Neural-network predictions for real and hypothetical materials:

An As substitutional on N (As(N)) in ScAl2N3 (No. 62) was studied in an ML model of the study of a defect (r²SCAN, against HSE06's band edges) (remark: further charges may be stable), where its formation energy of the defect with the Fermi level at mid-gap, under growth conditions that favour it equals 3.08 eV.
Within an ML model of a learned potential, amorphous Sb84Ti13Al3 oxynitride with 36% N is found to have a ρ_mass of 5.12 g cm⁻³.
Within ML-r²SCAN with HSE06 band edges, a Ti substitutional on Nb (Ti(Nb)) in monoclinic SrNb2O6 (remark: further charges may be stable) is found to have a (+/0) level relative to the valence band maximum of 1.16 eV.
Within ML-HSE06 on a learned potential's paths, interstitial Ag diffusion in AgBiMo2O8 (No. 12) (ion charge: 1, path: the easiest) is found to have a migration energy ΔEm of 0.80 eV.